Surrogate-model predictions

crystal	theory	ideal work of separation [J m-2]
film of tantalum hemicarbide (0001) on lithium(110)	surrogate r2SCAN+rVV10	2.4
film of calcium hydride iodide (001) on lanthanum fluoride selenide (10-10)	surrogate r2SCAN+rVV10	0.4